Estimated by a model fitted to DFT

surrogate r2SCAN+rVV10 gives La(001) on Zr-ended ZrB2(0001) (aluminium diboride structure) (remark: this method has passed no lab check, and failed one on pairs that react) a work of separation of 2.5 J/m2.

surrogate r2SCAN+rVV10 predicts that tetragonal Zr2Ni(110) on hexagonal ZrB2(10-11) has a work of separation of 4 J/m2.

surrogate r2SCAN+rVV10 gives Pm-3m ScAl3(110) on Pa-3 CuS2(110) a work of separation of 3.6 J/m2.

surrogate r2SCAN+rVV10 gives Fd-3m NdPt2(100) on Fdd2 Sr3As4(010) (remark: this method failed a lab check: work of separation) a work of separation of 1.9 J/m2.

surrogate r2SCAN+rVV10 gives hexagonal Hf(0001) on rhombohedral AlF3(0001) (remark: this method failed a lab check: work of separation) a work of separation of 1.9 J/m2.

surrogate r2SCAN+rVV10 predicts that TiSi2(010) [Fddd] on tetragonal Ta2Ni(110) has a work of separation of 5.3 J/m2.

surrogate r2SCAN+rVV10 predicts that hexagonal Zr5Si3(10-10) on orthorhombic PtSi(101) has a work of separation of 3.8 J/m2.

surrogate r2SCAN+rVV10 gives Fm-3m ScN(100) on P4mm BaTiO3(100) a work of separation of 1.4 J/m2.

surrogate r2SCAN+rVV10 gives fcc Rh(100) on cubic CdTe(110) (remark: this method failed a lab check: work of separation) a work of separation of 2.1 J/m2.

surrogate r2SCAN+rVV10 gives Pm-3m YPt3(111) on Fm-3m RbI(110) (remark: this method failed a lab check: work of separation) a work of separation of 0.6 J/m2.

surrogate r2SCAN+rVV10 predicts that orthorhombic PtGe(011) on fcc Au(100) has a work of separation of 2.1 J/m2.

surrogate r2SCAN+rVV10 gives Cmcm ScGe2(021) on Pm-3m SrTiO3(110) (remark: this method failed a lab check: work of separation) a work of separation of 1.3 J/m2.